Surrogate-model predictions

{"compound": "orthorhombic YGe3(001)/tetragonal PdHg(101)", "method": "ML-r2SCAN+rVV10", "separation work [J m-2]": 1.9}
{"compound": "trigonal La2O2S(0001)/tetragonal BaSe3(100)", "method": "ML-r2SCAN+rVV10", "separation work [J m-2]": 0.99}
{"compound": "Fm-3m Li2O(111) on F-43m SiC(111)B", "method": "ML-r2SCAN+rVV10", "separation work [J m-2]": 2.2}
{"compound": "cubic BaTe(100)/orthorhombic K2PtS2(001)", "method": "ML-r2SCAN+rVV10", "separation work [J m-2]": 0.3}
{"compound": "cubic YIr2(111)/cubic Yb(111)", "method": "ML-r2SCAN+rVV10", "separation work [J m-2]": 2.83}
{"compound": "β-BiF3(010)/tetragonal MgF2(110)", "method": "ML-r2SCAN+rVV10", "separation work [J m-2]": 0.86}
{"compound": "cubic HfW2(100)/cubic HfRu(100)", "method": "ML-r2SCAN+rVV10", "separation work [J m-2]": 5.45}
{"compound": "β-Li3Sb(111)/cubic K2Pt(111)", "method": "ML-r2SCAN+rVV10", "separation work [J m-2]": 0.57}
{"compound": "CsCl-type YAg(110)/orthorhombic MgSiN2(010)", "method": "ML-r2SCAN+rVV10", "remark": "this method failed a lab check: work of separation", "separation work [J m-2]": 1.85}
{"compound": "monoclinic NbTe2(20-1)/cubic Sc3InN(111)", "method": "ML-r2SCAN+rVV10", "separation work [J m-2]": 1.7}
{"compound": "ferroelectric orthorhombic HfO2(210)/monoclinic HfZrO4(102) [ferroelectric hafnia (210)]", "method": "ML-r2SCAN+rVV10", "separation work [J m-2]": 3.29}
{"compound": "P4/mbm Mo3B2(201) on P-3m1 ZrTe2(0001)", "method": "ML-r2SCAN+rVV10", "separation work [J m-2]": 1.08}
{"compound": "hexagonal YCu5(11-21)/tetragonal SnO2(100)", "method": "ML-r2SCAN+rVV10", "remark": "this method failed a lab check: work of separation", "separation work [J m-2]": 2.38}
{"compound": "hexagonal Sr(0001)/rhombohedral Ti5Al2C3(0001)", "method": "ML-r2SCAN+rVV10", "separation work [J m-2]": 1.85}
{"compound": "P63mc GaN(0001)A on P63/mmc MoTe2(0001)", "method": "ML-r2SCAN+rVV10", "separation work [J m-2]": 0.54}
{"compound": "β-BiF3(101)/cubic PbS(111)", "method": "ML-r2SCAN+rVV10", "separation work [J m-2]": 0.39}